These calculated values have been blurred a little, so none is exact

1. diamond cubic Si in Fd-3m, one Si atom in an interstitial position paired with Bi at a site normally held by Si at nearest-neighbour distance: approximate HSE06 (0/-1) level measured from the valence band maximum 0.87 eV